Surrogate-model predictions

We ran surrogate r²SCAN+rVV10 on a tetragonal Zr₃Te(100)/cubic HgF₂(100) stack (remark: this method failed a lab check: work of separation) and found that its work of interfacial separation is 4.93 J m⁻².

When I41/a CaWO4(001) on Fm-3m HoN(100) is calculated with surrogate r²SCAN+rVV10, the work of interfacial separation is 0.78 J m⁻².

We ran surrogate r²SCAN+rVV10 on I4/mcm Zr2Ni(101) on Cmcm ScSi(111) and found that its work of interfacial separation is 3.45 J m⁻².

We ran surrogate r²SCAN+rVV10 on a tetragonal Ti₂N(210)/trigonal BaMg₂Sb₂(101̄1) stack (remark: this method failed a lab check: work of separation) and found that its work of interfacial separation is 1.49 J m⁻².